Estimates for ideal, clean interfaces

Formula; Theory; Remark; W_sep [J m⁻²]
P-421c Pd4S(001) on P-3m1 La2O2S(0001); ML-estimated r2SCAN+rVV10; this method failed a lab check: work of separation; 1.4
I4/mmm NbPd3(112) on P3221 SiO2(10-10); ML-estimated r2SCAN+rVV10; this method failed a lab check: work of separation; 3.2
antimony trisulfide (101) (Pnma) on a calcium fluoride (110) (Fm-3m) substrate; ML-estimated r2SCAN+rVV10; -; 0.3
AlInAs2(112) (P-4m2) [zincblende (110)] on an aluminum arsenide (100) (F-43m) substrate; ML-estimated r2SCAN+rVV10; -; 1.2
iridium oxide (100) (P42/mnm) on a silicon carbide (110) (F-43m) substrate; ML-estimated r2SCAN+rVV10; this method failed a lab check: work of separation; 6.4
magnesium fluoride (101) (P42/mnm) on a lead iodide (0001) (P63mc) [4H polytype] substrate; ML-estimated r2SCAN+rVV10; -; 0.2
Fm-3m Pb(100) on Pnma SrHfO3(010); ML-estimated r2SCAN+rVV10; this method failed a lab check: work of separation; 0.6
yttrium oxyfluoride (0001) (R-3m) on a lutetium pyrosilicate (110) (C2/m) substrate; ML-estimated r2SCAN+rVV10; -; 1.2
Pm-3m YAg(111) on Pm-3m LiTl(110); ML-estimated r2SCAN+rVV10; -; 1.6
Fm-3m Ca(111) on I4/mcm Ni2B(101); ML-estimated r2SCAN+rVV10; -; 2.9
tin(101) (I41/amd) on a Sr4P2O(001) (I4/mmm) substrate; ML-estimated r2SCAN+rVV10; this method failed a lab check: work of separation; 1
lanthanum(001)/B-ended vanadium diboride (0001) interface; ML-estimated r2SCAN+rVV10; this method has passed no lab check, and failed one on pairs that react; 4
RbDyO2(0001) (R-3m) on a lanthanum yttrium oxide (110) (Pnma) substrate; ML-estimated r2SCAN+rVV10; -; 0.7
copper indium sulfide (103) (I-42d) on a copper gallium diselenide (103) (I-42d) substrate; ML-estimated r2SCAN+rVV10; -; 1.5
sodium(110) (Im-3m) on a FeAl6(111) (Cmcm) substrate; ML-estimated r2SCAN+rVV10; -; 1
gallium arsenide (110) (F-43m) on a CaNb2O4(100) (Pbcm) substrate; ML-estimated r2SCAN+rVV10; -; 1
ZrIr3(100) (Pm-3m) on an yttrium disilicate (110) (C2/m) substrate; ML-estimated r2SCAN+rVV10; this method failed a lab check: work of separation; 1.6
Ca(001) on ZnTiO3(10−14) (ilmenite structure); ML-estimated r2SCAN+rVV10; this method failed a lab check: a work of adhesion's change between two substrates; 2.1
dicobalt boride (101) (I4/mcm) on a hafnium nitride (100) (Fm-3m) substrate; ML-estimated r2SCAN+rVV10; -; 3.7
Ti8C5(0001) (R-3m) on an YGa2(10-11) (P6/mmm) substrate; ML-estimated r2SCAN+rVV10; -; 3.2
tantalum nitride (11-20) (P-6m2) on a niobium-tin(111) (Pm-3n) substrate; ML-estimated r2SCAN+rVV10; -; 3.7
P6/mmm SrAg5(10-10) on P42/mnm SnO2(101); ML-estimated r2SCAN+rVV10; this method failed a lab check: work of separation; 2.4
titanium monoselenide (10-10) (P63/mmc) on a cobalt disilicide (111) (Fm-3m) substrate; ML-estimated r2SCAN+rVV10; -; 1.4
lead chlorofluoride (001) (P4/nmm) on a zinc rhodium oxide (100) (Fd-3m) substrate; ML-estimated r2SCAN+rVV10; -; 1.1
titanium nitride (100) (Fm-3m) on a Zr3Al3C5(0001) (P63/mmc) substrate; ML-estimated r2SCAN+rVV10; -; 1.8
aluminum phosphide (111)A (F-43m) on a sodium sulfide (111) (Fm-3m) substrate; ML-estimated r2SCAN+rVV10; -; 0.7
ruthenium aluminide (111) (Pm-3m) on a CaMg2Bi2(0001) (P-3m1) substrate; ML-estimated r2SCAN+rVV10; this method failed a lab check: work of separation; 2.8
Fm-3m Pd(111) on Pm-3m TbZn(100); ML-estimated r2SCAN+rVV10; -; 4.4
Gd2BiO2(101) (I4/mmm) on a TmTl(110) (Pm-3m) substrate; ML-estimated r2SCAN+rVV10; -; 1.6
Bi4Se3(0001) (R-3m) on a Ba2OTe(001) (P4/nmm) substrate; ML-estimated r2SCAN+rVV10; this method failed a lab check: work of separation; 0.4
P4/mmm SrNb4O6(001) on P-1 Nb2Se9(010); ML-estimated r2SCAN+rVV10; this method failed a lab check: work of separation; 1.4
palladium monogermanide (011) (Pnma) on a Ti2GaN(0001) (P63/mmc) substrate; ML-estimated r2SCAN+rVV10; -; 3.6